Machine-learning estimates, not calculations

At the ML-predicted HSE06 level, the fluorine-tellurium pair (F_O–Te_O) in α-quartz SiO2 shows a complex binding energy (positive = bound) for neutral pair from neutral constituents of 1.08 eV.
At the ML-HSE06 level, the complex formed by an interstitial hydrogen atom and an interstitial vanadium atom in ZnTe shows a complex binding energy (positive = bound) for neutral pair from neutral constituents of 2.77 eV.
At the estimated HSE06 level, the sulfur-zinc pair (S_O–Zn_Ti) in rutile TiO2 in P42/mnm, tetragonal shows a complex binding energy (positive = bound) for (S_O–Zn_Ti) (q = +4) from S_O (q = +6) + Zn_Ti (q = -2) of 1.62 eV.
At the ML-estimated HSE06 level, the strontium-sodium pair (Sr_Y–Na_i) in cubic Y2O3 in Ia-3, cubic shows a complex binding energy (positive = bound) for (Sr_Y–Na_i) (q = +1) from Sr_Y (q = 0) + Na_i (q = +1) of 0.16 eV.
According to surrogate HSE06, Ga on C's site next to a vacancy of C in C in Fd-3m has a complex binding energy (positive = bound) for (Ga_C–V_C) (q = -2) from Ga_C (q = -1) + V_C (q = -1) of 5.99 eV.
According to ML-predicted HSE06, the carbon-iron pair (C_O–Fe_i) in sapphire (Al2O3) has a complex binding energy (positive = bound) for (C_O–Fe_i) (q = 0) from C_O (q = -1) + Fe_i (q = +1) of 2.34 eV.
At the ML-estimated HSE06 level, the carbon-silicon pair (C_N–Si_B) in h-BN in P63/mmc, hexagonal shows a complex binding energy (positive = bound) for (C_N–Si_B) (q = -1) from C_N (q = -1) + Si_B (q = 0) of 0.46 eV.
According to ML-estimated HSE06, the complex formed by a vacancy on the oxygen sublattice and an interstitial vanadium atom in β-Ga2O3 in C2/m, monoclinic has a complex binding energy (positive = bound) for neutral pair from neutral constituents of 0.69 eV.
According to ML-predicted HSE06, the hafnium-manganese pair (Hf_Ga–Mn_Ga) in GaN has a complex binding energy (positive = bound) for (Hf_Ga–Mn_Ga) (q = 0) from Hf_Ga (q = +1) + Mn_Ga (q = -1) of 0.62 eV.
According to ML-estimated HSE06, the beryllium-antimony pair (Be_Ca–Sb_Ca) in CaF2 in Fm-3m, cubic has a complex binding energy (positive = bound) for EF = Ev + Eg/2 of 0.4 eV.
According to surrogate HSE06, the nitrogen-nickel pair (N_O–Ni_In) in c-In2O3 has a complex binding energy (positive = bound) for neutral pair from neutral constituents of 1.43 eV.
At the estimated HSE06 level, Te on O's site next to W on Zn's site in InGaZnO4 in P2/m (an ordered alloy) shows a complex binding energy (positive = bound) for (Te_O–W_Zn) (q = +3) from Te_O (q = 0) + W_Zn (q = +3) of 0.13 eV.
At the ML-estimated HSE06 level, the gallium-phosphorus pair (Ga_Zn–P_O) in ZnO shows a complex binding energy (positive = bound) for p-type limit, EF = Ev of -1.15 eV.
At the ML-HSE06 level, the beryllium-germanium pair (Be_C–Ge_Si) in 4H-SiC shows a complex binding energy (positive = bound) for p-type limit, EF = Ev of 0.48 eV.
According to ML-HSE06, the phosphorus-potassium pair (P_Si–K_i) in Si has a complex binding energy (positive = bound) for (P_Si–K_i) (q = 0) from P_Si (q = +1) + K_i (q = +1) + 2 e⁻ of 0.08 eV.
At the ML-HSE06 level, the magnesium-oxygen pair (Mg_Hf–O_i) in baddeleyite-type HfO2 shows a complex binding energy (positive = bound) for neutral pair from neutral constituents of 1.41 eV.
According to ML-HSE06, the beryllium-titanium pair (Be_Ga–Ti_In) in CuAu-I ordered In0.5Ga0.5As (alloy with ordered site occupancy) has a complex binding energy (positive = bound) for (Be_Ga–Ti_In) (q = 0) from Be_Ga (q = -1) + Ti_In (q = +1) of 0.23 eV.
At the ML-estimated HSE06 level, the cadmium-hydrogen pair (Cd_Zr–H_i) in monoclinic ZrO2 shows a complex binding energy (positive = bound) for (Cd_Zr–H_i) (q = -1) from Cd_Zr (q = -2) + H_i (q = +1) of 0.9 eV.
According to ML-estimated HSE06, Sn on Si's site next to a vacancy of Si in beta-Si3N4 in P63/m has a complex binding energy (positive = bound) for (Sn_Si–V_Si) (q = -1) from Sn_Si (q = 0) + V_Si (q = -1) of 0.82 eV.
According to ML-HSE06, the niobium-silicon pair (Nb_Ga–Si_Ga) in GaAs has a complex binding energy (positive = bound) for (Nb_Ga–Si_Ga) (q = +1) from Nb_Ga (q = 0) + Si_Ga (q = +1) of 0.09 eV.
At the ML-predicted HSE06 level, In on Al's site next to interstitial N in wurtzite AlN in P63mc shows a complex binding energy (positive = bound) for (In_Al–N_i) (q = 0) from In_Al (q = 0) + N_i (q = 0) of -0.12 eV.
At the ML-predicted HSE06 level, Br on S's site next to Ti on W's site in 2H-WS2 in P63/mmc shows a complex binding energy (positive = bound) for (Br_S–Ti_W) (q = 0) from Br_S (q = +1) + Ti_W (q = -1) of 0.81 eV.
At the ML-predicted HSE06 level, the chlorine-tantalum pair (Cl_O–Ta_Ge) in alpha-quartz GeO2 in P3121, trigonal shows a complex binding energy (positive = bound) for (Cl_O–Ta_Ge) (q = +2) from Cl_O (q = +1) + Ta_Ge (q = +1) of -0.81 eV.
At the ML-predicted HSE06 level, the indium-fluorine pair (In_Si–F_i) in hafnon (HfSiO4) shows a complex binding energy (positive = bound) for (In_Si–F_i) (q = -1) from In_Si (q = -1) + F_i (q = 0) of 0.65 eV.
At the surrogate HSE06 level, Sn on Mg's site next to interstitial Cr in MgO in Fm-3m shows a complex binding energy (positive = bound) for neutral pair from neutral constituents of 0.86 eV.
At the estimated HSE06 level, the indium-hydrogen pair (In_Si–H_i) in zinc-blende Si0.5Ge0.5 (alloy with ordered site occupancy) shows a complex binding energy (positive = bound) for (In_Si–H_i) (q = -2) from In_Si (q = -1) + H_i (q = -1) of -0.27 eV.
According to ML-predicted HSE06, the strontium-potassium pair (Sr_Hf–K_i) in ordered Hf0.5Zr0.5O2 in Pc, monoclinic (alloy with ordered site occupancy) has a complex binding energy (positive = bound) for (Sr_Hf–K_i) (q = -1) from Sr_Hf (q = -2) + K_i (q = +1) of 0.53 eV.
According to ML-HSE06, the aluminum-boron pair (Al_Sn–B_Sn) in rutile SnO2 has a complex binding energy (positive = bound) for (Al_Sn–B_Sn) (q = 0) from Al_Sn (q = 0) + B_Sn (q = 0) of 1 eV.
At the ML-estimated HSE06 level, a vacancy of Ga next to interstitial F in zinc-blende GaP in F-43m shows a complex binding energy (positive = bound) for (V_Ga–F_i) (q = -1) from V_Ga (q = 0) + F_i (q = -1) of 1.58 eV.
At the estimated HSE06 level, the yttrium-fluorine pair (Y_La–F_i) in A-La2O3 shows a complex binding energy (positive = bound) for (Y_La–F_i) (q = -1) from Y_La (q = 0) + F_i (q = -1) of 0.23 eV.
At the ML-predicted HSE06 level, the chlorine-magnesium pair (Cl_O–Mg_Al) in rhombohedral LaAlO3 in R-3c, rhombohedral shows a complex binding energy (positive = bound) for n-type limit, EF = Ec of 0.42 eV.
According to surrogate HSE06, Ce-site Ge next to Ce-site Sc in ceria (cerium dioxide) has a complex binding energy (positive = bound) for neutral pair from neutral constituents of 0.49 eV.